Values estimated by a neural network.

1. Fe5Co6Al (Immm): ML-PBEsol+SOC bulk resistivity at room temperature 4.03 μΩ·cm
2. BaErCuS3 (Cmcm, orthorhombic), Ba and Er on each other's sites, charge: 0: ML-DFT-r2SCAN site-exchange energy for two neighboring atoms 2.95 eV
3. Mg8Ir2Ga (C2/m), Ga and Mg on each other's sites, charge: 0: ML-DFT-r2SCAN site-exchange energy for two neighboring atoms 0.57 eV
4. Y8Ni4B (C222): ML-DFT-r2SCAN incompressibility 61 GPa
5. hexagonal WN(0001) covered by trigonal TiSe2(0001): ML-r²SCAN+rVV10 (remark: this method failed a lab check) W_sep 2.17 J m-2
6. AgYS4 (P4/nbm, tetragonal): ML-r²SCAN+rVV10 modulus of elasticity in shear 30.8 GPa
7. In3H26C14Br11N8 (P-1, triclinic): ML-r²SCAN+rVV10 formation energy from the elements -0.34 eV per atom
8. film of Be on a-SiO2: ML-DFT-r2SCAN (remark: a learned potential made the glass; this method failed a lab check) eWF 3.82 eV